# Estimates from a network trained on simulations for possibly hypothetical materials (not first-principles results)

When Ti3Si in Pm-3m is calculated with ML-r2SCAN, quasi-harmonic to first order, the r²SCAN orientation-averaged coefficient of linear thermal expansion at 300 K is 8.4 ppm/K.

When strontium calcium iron oxide (Sr3CaFe4O8) in P4/mmm, tetragonal is calculated with ML-r2SCAN+U (remark: without LO-TO splitting), the highest phonon wavenumber at q = 0 (without LO–TO splitting) is 620 cm-1.

We ran ML-r2SCAN+rVV10 on Ba(110) on YF3(001) (remark: this method failed a lab check) and found that its ideal work of separation (W_sep) is 0.82 J m-2.

We ran ML-r2SCAN+rVV10 on TiN(001) on CaZrO3(001) (remark: this method failed a lab check) and found that its ideal work of separation (W_sep) is 1.39 J m-2.

When monolayer MoSi2N4 on Td-WTe2 is calculated with ML-r2SCAN+rVV10, the work of adhesion W_adh for rigid separation is 0.26 J m-2.

We ran ML-DFT-r2SCAN on Mg11In6Ga4BiAu4 in I4/mmm (remark: without LO-TO splitting) and found that its highest phonon wavenumber at q = 0 (without LO–TO splitting) is 261 cm-1.

We ran an ML model of the study of adsorption in HSE06+D4 (starting from r2SCAN's structures) on the (100) facet of NiAuMg8 intermetallic in C222, orthorhombic and found that its HSE06+D4 adsorption energy of oxygen is -2.06 eV.

We ran ML-r2SCAN+rVV10 on Ba2AgSi in R3m and found that its shear modulus G is 6.8 GPa.